# Predictions of a model fitted to DFT (not first-principles results)

According to ML-r2SCAN meta-GGA, Ba8La2Ga6Sn2SbAs [P-4m2] has a modulus of rigidity (G) of 19.2 GPa.
According to ML-r2SCAN meta-GGA, PbSe3 [Pnma] has a resistivity ρ at 300 K of 106 μΩ-cm.
According to ML-HSE06 + SOC, In0.5Al0.5As0.625Sb0.375/In0.3125Ga0.6875As0.4375Sb0.5625 on InAs(110) (remark: this method failed a lab check) has an electron barrier from In0.5Al0.5As0.625Sb0.375 into In0.3125Ga0.6875As0.4375Sb0.5625 of -0.34 eV.
At the ML model of the study of adsorption in HSE06+D4 (starting from r2SCAN's structures) level, the (021) surface of ScTi3Ge4 [Cmmm] shows a sulfur adsorption energy E_ads at the HSE06-D4 level of -1.90 eV.
At the ML-r2SCAN meta-GGA level, Cs4Ti2Tl2Cd4O13 [C2] shows a compression modulus of 48.0 GPa.
According to ML-r2SCAN meta-GGA, melt-quenched amorphous Zr-Y-O (cation ratio Zr:Y = 66:34) (remark: a learned potential made the glass) has a static relative permittivity of 22.3.
According to ML-r2SCAN meta-GGA, Ga7Sn8MoF40 [P-1] has a compression modulus of 25.5 GPa.
At the ML-r2SCAN+U level, Cs2WF7 [Pnma] shows a compression modulus of 18.9 GPa.